Estimated by a model fitted to DFT

A Zr_Si-Sc_Si pair in 4H-silicon carbide was studied in surrogate HSE06, where its pair binding energy (positive if bound) for (Sc_Si–Zr_Si)⁻¹ from Sc_Si⁻¹ + Zr_Si⁰ equals 0.01 eV.
A Mo_Hf-Ba_Hf pair in monoclinic hafnium oxide [P2_1/c] was studied in surrogate HSE06, where its pair binding energy (positive if bound) for (Ba_Hf–Mo_Hf)⁺³ from Ba_Hf⁺¹ + Mo_Hf⁺² equals -0.44 eV.